Compound  Space group  Functional  Shear modulus [GPa]
Y2Ru2Si  C2/c  ML-r²SCAN  38.6